Estimated by a model fitted to DFT

formula & theory & remark & work of separation [J/m²] \\
\hline
CuPd(110) in contact with rock salt-type ZrN(110) & ML-r2SCAN+rVV10 & this method has passed no lab check, and failed one on pairs that react & 3.4 \\
film of P6₄22 TaSi₂(10-11) on Pm-3m YAg(100) & ML-r2SCAN+rVV10 & - & 3.3 \\